These calculated values have been blurred a little, so none is exact

## HfO2 (Pca21), Zr on Hf's site next to a vacancy of O
approximate HSE06 results
E(0/-1) − E_VBM: 5.83 eV